compound & space group & method & work function [eV] \\
\hline
Au11Mg(111) surface & Cmmm & ML-DFT-PBEsol & 4.97 \\